# Values estimated by a neural network

With an ML model of a dielectric-dependent hybrid + spin-orbit coupling, we obtain for β-In0.5Al1.5O3/β-AlGa0.5In0.5O3 on β-Ga2O3(−201) (remark: this method failed a lab check) a ΔE_c (β-AlIn0.5Ga0.5O3 relative to β-Al1.5In0.5O3) of -0.71 eV.

Calculations on PbZr0.75Sn0.25O3/KTaO3 on BaSn0.5Ti0.5O3(001) with an ML model of a dielectric-dependent hybrid + spin-orbit coupling (remark: this method failed a lab check) yield a ΔE_c (KTaO3 relative to PbZr0.75Sn0.25O3) of -0.48 eV.

With an ML model of a dielectric-dependent hybrid + spin-orbit coupling, we obtain for SrHfO3/Pb0.5Sr0.5HfO3 on Sr0.5Pb0.5TiO3(001) (remark: this method failed a lab check) a ΔE_c (Sr0.5Pb0.5HfO3 relative to SrHfO3) of -1.15 eV.

Calculations on β-Ga1.5Al0.5O3/β-In0.5Al1.5O3 on β-Al1.25Ga0.75O3(−201) with an ML model of a dielectric-dependent hybrid + spin-orbit coupling (remark: this method failed a lab check) yield a ΔE_c (β-Al1.5In0.5O3 relative to β-Al0.5Ga1.5O3) of 0.53 eV.

With an ML model of a dielectric-dependent hybrid + spin-orbit coupling, we obtain for β-Ga1.25Al0.75O3/β-Al1.25In0.5Ga0.25O3 on β-Al0.5Ga1.5O3(010) (remark: this method failed a lab check) a ΔE_c (β-Al1.25In0.5Ga0.25O3 relative to β-Al0.75Ga1.25O3) of -0.46 eV.

Calculations on YSc0.75Ga0.25O3/KTaO3 on SrTiO3(001) with an ML model of a dielectric-dependent hybrid + spin-orbit coupling (remark: this method failed a lab check) yield a ΔE_c (KTaO3 relative to YGa0.25Sc0.75O3) of -3.07 eV.

With an ML model of a dielectric-dependent hybrid + spin-orbit coupling, we obtain for β-Al0.5In0.25Ga1.25O3/β-Ga1.25Al0.75O3 on β-Al1.25Ga0.75O3(001) (remark: this method failed a lab check) a ΔE_c (β-Al0.75Ga1.25O3 relative to β-Al0.5In0.25Ga1.25O3) of 0.58 eV.

Calculations on KSb0.5Ta0.5O3/SrSn0.25Hf0.75O3 on NaTa0.5Sb0.5O3(001) with an ML model of a dielectric-dependent hybrid + spin-orbit coupling (remark: this method failed a lab check) yield a ΔE_c (SrHf0.75Sn0.25O3 relative to KTa0.5Sb0.5O3) of 1.43 eV.

With an ML model of a dielectric-dependent hybrid + spin-orbit coupling, we obtain for BaTiO3/YScO3 on PbHfO3(001) (remark: this method failed a lab check) a ΔE_c (YScO3 relative to BaTiO3) of 2.91 eV.

Calculations on LaScO3/LaLuO3 on Ca0.5Pb0.5SnO3(001) with an ML model of a dielectric-dependent hybrid + spin-orbit coupling (remark: this method failed a lab check) yield a ΔE_c (LaLuO3 relative to LaScO3) of 0.78 eV.

With an ML model of a dielectric-dependent hybrid + spin-orbit coupling, we obtain for LaScO3/PbTiO3 on PrScO3(001) (remark: this method failed a lab check) a ΔE_c (PbTiO3 relative to LaScO3) of -2.76 eV.

Calculations on LaY0.25Sc0.75O3/BaSnO3 on BaSn0.5Ti0.5O3(001) with an ML model of a dielectric-dependent hybrid + spin-orbit coupling (remark: this method failed a lab check) yield a ΔE_c (BaSnO3 relative to LaSc0.75Y0.25O3) of -3.60 eV.